Surrogate-model predictions for possibly hypothetical materials (not calculations):

interface of indium phosphide with In0.0625Al0.9375As0.375Sb0.625 (substrate: In0.125Al0.875Sb(001)); ML-HSE06 with spin–orbit coupling (remark: this method failed a lab check); valence-band edge of InP above that of In0.0625Al0.9375As0.375Sb0.625 -0.29 eV
interface of In0.0625Ga0.9375As with magnesium selenide (substrate: GaAs(110)); ML-HSE06 with spin–orbit coupling (remark: this method failed a lab check); valence-band edge of In0.0625Ga0.9375As above that of MgSe 1.81 eV
interface of gallium arsenide with In0.6875Ga0.3125As (substrate: InP(001)); ML-HSE06 with spin–orbit coupling (remark: this method failed a lab check); valence-band edge of GaAs above that of In0.6875Ga0.3125As 0.11 eV
interface of Zn0.0625Cd0.9375Te with Hg0.375Cd0.625Se0.5625Te0.4375 (substrate: CdTe(110)); ML-HSE06 with spin–orbit coupling (remark: this method failed a lab check); valence-band edge of Zn0.0625Cd0.9375Te above that of Hg0.375Cd0.625Se0.5625Te0.4375 0.00 eV
interface of Zn0.625Mg0.375S0.9375Te0.0625 with AlAs0.625P0.375 (substrate: MgS(110)); ML-HSE06 with spin–orbit coupling (remark: this method failed a lab check); valence-band edge of Zn0.625Mg0.375S0.9375Te0.0625 above that of AlAs0.625P0.375 -0.91 eV
interface of InAs0.6875P0.3125 with aluminum antimonide (substrate: GaSb(001)); ML-HSE06 with spin–orbit coupling (remark: this method failed a lab check); valence-band edge of InAs0.6875P0.3125 above that of AlSb -0.27 eV
In0.5Ga0.5P/InP on In0.375Al0.625As(001); ML-HSE06 with spin–orbit coupling (remark: this method failed a lab check); valence-band edge of In0.5Ga0.5P above that of InP 0.08 eV
In0.875Ga0.125P/Al0.875Ga0.125As0.25Sb0.75 on InP(001); ML-HSE06 with spin–orbit coupling (remark: this method failed a lab check); valence-band edge of In0.875Ga0.125P above that of Al0.875Ga0.125As0.25Sb0.75 -0.72 eV
interface of Al0.625Ga0.375As0.125P0.875 with In0.3125Ga0.6875As0.9375P0.0625 (substrate: GaAs(001)); ML-HSE06 with spin–orbit coupling (remark: this method failed a lab check); valence-band edge of Al0.625Ga0.375As0.125P0.875 above that of In0.3125Ga0.6875As0.9375P0.0625 -0.71 eV
interface of GaAs0.75Sb0.25 with In0.1875Al0.8125As0.9375P0.0625 (substrate: GaAs(001)); ML-HSE06 with spin–orbit coupling (remark: this method failed a lab check); valence-band edge of GaAs0.75Sb0.25 above that of In0.1875Al0.8125As0.9375P0.0625 0.81 eV
interface of Zn0.375Cd0.625Se with magnesium sulfide (substrate: InP(001)); ML-HSE06 with spin–orbit coupling (remark: this method failed a lab check); valence-band edge of Zn0.375Cd0.625Se above that of MgS 1.40 eV
interface of GaAs0.3125Sb0.6875 with In0.0625Al0.9375As0.75Sb0.25 (substrate: AlAs0.55Sb0.45(001)); ML-HSE06 with spin–orbit coupling (remark: this method failed a lab check); valence-band edge of GaAs0.3125Sb0.6875 above that of In0.0625Al0.9375As0.75Sb0.25 0.77 eV
Si0.875Sn0.125/Si0.71875Ge0.28125 on Si0.25Ge0.75(001); ML-HSE06 with spin–orbit coupling (remark: this method failed a lab check); valence-band edge of Si0.875Sn0.125 above that of Si0.71875Ge0.28125 0.00 eV
In0.875Ga0.125As/In0.9375Al0.0625As0.125P0.875 on InP(110); ML-HSE06 with spin–orbit coupling (remark: this method failed a lab check); valence-band edge of In0.875Ga0.125As above that of In0.9375Al0.0625As0.125P0.875 0.55 eV
interface of Si0.6875Ge0.3125 with Si0.71875Ge0.28125 (substrate: Si0.375Ge0.625(001)); ML-HSE06 with spin–orbit coupling (remark: this method failed a lab check); valence-band edge of Si0.6875Ge0.3125 above that of Si0.71875Ge0.28125 0.02 eV
GaAs0.5P0.5/In0.75Al0.25P on GaAs(110); ML-HSE06 with spin–orbit coupling (remark: this method failed a lab check); valence-band edge of GaAs0.5P0.5 above that of In0.75Al0.25P 0.28 eV
In0.1875Ga0.8125As0.6875Sb0.3125/Al0.625Ga0.375As0.5Sb0.5 on InP(001); ML-HSE06 with spin–orbit coupling (remark: this method failed a lab check); valence-band edge of In0.1875Ga0.8125As0.6875Sb0.3125 above that of Al0.625Ga0.375As0.5Sb0.5 0.21 eV
interface of In0.9375Al0.0625As0.875Sb0.125 with AlAs0.3125Sb0.6875 (substrate: In0.125Al0.875Sb(001)); ML-HSE06 with spin–orbit coupling (remark: this method failed a lab check); valence-band edge of In0.9375Al0.0625As0.875Sb0.125 above that of AlAs0.3125Sb0.6875 0.00 eV
interface of In0.5Ga0.5As0.0625Sb0.9375 with Hg0.0625Zn0.9375Te (substrate: In0.125Al0.875Sb(001)); ML-HSE06 with spin–orbit coupling (remark: this method failed a lab check); valence-band edge of In0.5Ga0.5As0.0625Sb0.9375 above that of Hg0.0625Zn0.9375Te 0.63 eV
interface of In0.0625Al0.9375As0.0625P0.9375 with Al0.1875Ga0.8125P (substrate: GaAs(001)); ML-HSE06 with spin–orbit coupling (remark: this method failed a lab check); valence-band edge of In0.0625Al0.9375As0.0625P0.9375 above that of Al0.1875Ga0.8125P -0.44 eV
Ge/W on Si0.71875Ge0.28125(110); ML-HSE06 with spin–orbit coupling (remark: this method failed a lab check); valence-band edge of Ge above that of W 0.98 eV
interface of Al0.0625Ga0.9375As0.8125P0.1875 with gallium phosphide (substrate: ZnS0.8125Te0.1875(001)); ML-HSE06 with spin–orbit coupling (remark: this method failed a lab check); valence-band edge of Al0.0625Ga0.9375As0.8125P0.1875 above that of GaP 0.40 eV
interface of In0.375Al0.625As with In0.5Al0.25Ga0.25As (substrate: InAs(001)); ML-HSE06 with spin–orbit coupling (remark: this method failed a lab check); valence-band edge of In0.375Al0.625As above that of In0.5Al0.25Ga0.25As -0.13 eV
interface of In0.0625Ga0.9375As0.625P0.375 with AlAs0.25P0.75 (substrate: Zn0.625Mg0.375Se(001)); ML-HSE06 with spin–orbit coupling (remark: this method failed a lab check); valence-band edge of In0.0625Ga0.9375As0.625P0.375 above that of AlAs0.25P0.75 0.67 eV
interface of aluminum phosphide with Al0.75Ga0.25P (substrate: GaAs(001)); ML-HSE06 with spin–orbit coupling (remark: this method failed a lab check); valence-band edge of AlP above that of Al0.75Ga0.25P -0.16 eV
interface of gallium antimonide with In0.5625Al0.4375As (substrate: InP(001)); ML-HSE06 with spin–orbit coupling (remark: this method failed a lab check); valence-band edge of GaSb above that of In0.5625Al0.4375As 1.10 eV
interface of indium phosphide with Al0.625Ga0.375As (substrate: In0.125Ga0.875As(001)); ML-HSE06 with spin–orbit coupling (remark: this method failed a lab check); valence-band edge of InP above that of Al0.625Ga0.375As -0.01 eV
interface of In0.1875Al0.8125As with In0.5625Al0.1875Ga0.25P (substrate: AlP(001)); ML-HSE06 with spin–orbit coupling (remark: this method failed a lab check); valence-band edge of In0.1875Al0.8125As above that of In0.5625Al0.1875Ga0.25P 0.21 eV
interface of In0.375Ga0.625As0.8125Sb0.1875 with InAs0.4375P0.5625 (substrate: InP(001)); ML-HSE06 with spin–orbit coupling (remark: this method failed a lab check); valence-band edge of In0.375Ga0.625As0.8125Sb0.1875 above that of InAs0.4375P0.5625 0.38 eV
interface of In0.5625Al0.4375As with Al0.5Ga0.5As0.4375Sb0.5625 (substrate: InP(001)); ML-HSE06 with spin–orbit coupling (remark: this method failed a lab check); valence-band edge of In0.5625Al0.4375As above that of Al0.5Ga0.5As0.4375Sb0.5625 -0.49 eV
interface of In0.3125Ga0.6875P with aluminum antimonide (substrate: InP(001)); ML-HSE06 with spin–orbit coupling (remark: this method failed a lab check); valence-band edge of In0.3125Ga0.6875P above that of AlSb -0.59 eV
ZnO/In0.25Al0.75N on In0.0625Al0.9375N(0001); ML-HSE06 with spin–orbit coupling (remark: this method failed a lab check); valence-band edge of ZnO above that of In0.25Al0.75N 0.28 eV